Estimates for ideal, clean interfaces

estimated r2SCAN+rVV10 predicts that Fm-3m Na2Te(110) on P42/n Ag4SiO4(111) has a work of separation (WoS) of 1.08 J/m2.
estimated r2SCAN+rVV10 predicts that cubic RuAl(100)/orthorhombic ScGe(001) has a work of separation (WoS) of 4.7 J/m2.